Learned estimates of DFT results for materials that may not exist

formula & symmetry & system & method & remark & result \\
\hline
amorphous La50Al22Hf17Y11 oxynitride with 32% N & - & - & ML-r²SCAN+rVV10 & a learned potential made the glass & Young's modulus 94 GPa \\
Li9LuBi6O18 & C2/c, #15 & - & ML-DFT-r2SCAN & - & energy of formation -1.70 eV per atom \\
Ca15In10As8P12 & Pnnm & (103) surface & ML-DFT-r2SCAN & - & ionization potential 3.75 eV \\
V3Sb(111) on a SrPd5(0001) substrate & - & - & ML-r²SCAN+rVV10 & this method failed a lab check & work of separation 4.97 J/m² \\
Lu3ScB3N & P42/mmc, #131 & - & ML-DFT-r2SCAN & - & shear modulus 102 GPa \\
amorphous SiO2/HfO2 with an oxide layer of 75% Ho and 25% Lu & - & - & ML-DFT-r2SCAN & a learned potential made the glass; this method failed a lab check; the HfO2 is largely crystalline & threshold shift -0.314 V \\
La5Pb2Cu & Pbam, #55 & (100) surface plane & ML-r²SCAN+rVV10 & - & surface energy 0.96 J/m² \\
CsBe2F5 & C2, #5 & - & ML-DFT-r2SCAN & - & energy of formation -3.46 eV per atom \\
Cs3Y(BO3)2 & P-3m1, #164 & B on the O site, Δμ at the growth limit of lowest defect ΔH_f & ML-r²SCAN with HSE06 band edges & further charges may be stable & formation energy with Fermi level in mid gap 3.83 eV \\
RuO2 on 3C-SiC(110) & - & - & ML-r²SCAN with HSE06 band edges & this method failed a lab check & electron barrier 0.90 eV \\
Fe3Be in contact with a-SiO2 & - & - & ML-DFT-r2SCAN & a learned potential made the glass; this method failed a lab check & effective work function 4.16 eV \\
LiCr2AgRu2NO11 & C2/m & - & ML-DFT-r2SCAN & without LO-TO splitting & top optical phonon 1057 cm⁻¹ \\